Estimated by a model fitted to DFT

{"compound": "hexagonal Co(0001) on a Td-TaIrTe₄(001) substrate", "method": "estimated r2SCAN+rVV10", "work of separation [J/m²]": 1.36}